# Output of a DFT surrogate for real and hypothetical materials

Calculations on the (001) surface plane of Au3Cu3Ni2 (P-4m2, #115) with ML-r2SCAN yield a specific surface energy of 1.21 J m⁻².
Calculations on Bi2Mo3O12 (P-3m1, #164) with ML-r2SCAN yield an estimated electronic band gap of 3.25 eV.
With ML-r2SCAN, we obtain for Ca4ScAu (C2/c, #15) a plasma energy of 2.11 eV.
Calculations on LiAcIrO5 (C2/c, #15) with ML-r2SCAN yield a CBM effective mass of 1.73 m0.
With ML-r2SCAN, we obtain for TiRe2 (Fmmm) an enthalpy of formation of -0.30 eV atom⁻¹.
Calculations on Ag6Mn2F3 (P-1, #2) with ML-r2SCAN yield an enthalpy of formation of -0.96 eV atom⁻¹.
Calculations on the (11-26) surface plane of BaCa6O(PO4)4 (R-3m, #166) with ML-r2SCAN yield a specific surface energy of 0.96 J m⁻².
Calculations on NH4PdSO4 (Pna2_1, #33) with ML-r2SCAN yield a CBM effective mass of 4.5 m0.